monoclinic lithium chromium pyrophosphate (C2, No. 5), (201)-oriented surface by ML-r²SCAN+U → ionization potential 6.89 eV
film of V(110) on BeO(11−20) (wurtzite type) by ML-r²SCAN+rVV10 (remark: this method failed a lab check) → work of separation 1.32 J/m²
cubic LaPt3S4 (Pm-3n, No. 223) by ML-r2SCAN meta-GGA → shear modulus 38.6 GPa
monoclinic Cs2HgSnS4 (P2/c, No. 13) by ML-r²SCAN+rVV10 (remark: without LO-TO splitting) → highest zone-center phonon 382 cm-1
ML HfSe2 supported on Au(110) by ML-r²SCAN+rVV10 with HSE06 band edges (remark: this method failed a lab check) → electron barrier 0.23 eV
rhombohedral Zr6ON3 (R3, No. 146), (01-15)-oriented surface by ML-r2SCAN meta-GGA → surface energy 2.09 J/m2
BaSnO3/YAl0.25In0.75O3 on BaSnO3(001) by an ML model of a dielectric-dependent hybrid+SOC (remark: this method failed a lab check) → electron barrier from the first layer into the second 2.38 eV
ML ZrS2 supported on VN(100) by ML-r²SCAN+rVV10 → unrelaxed work of separation 0.86 J/m²
Sr–Hf–Pb–O–N glass (20.5 at.% Sr, 15.3 at.% Hf, 7.9 at.% Pb, 51.3 at.% O and 5.1 at.% N) by ML-r²SCAN with HSE06's shift (remark: a learned potential made the glass; this method failed a lab check) → estimated Tauc gap 3.34 eV
tetragonal Sr12Sn2GeSe9S7 (I-4, No. 82) by ML-r²SCAN+rVV10 → bulk modulus 45.5 GPa
tetragonal Ca2NiRhGa (I41/amd, No. 141), (001)-oriented surface by ML-r2SCAN meta-GGA → adsorption energy of H by r2SCAN -0.61 eV
AlSe glass (atomic ratio Al:Se = 55:45) by ML-r²SCAN+rVV10 (remark: a learned potential made the glass) → density 3.46 g/cm³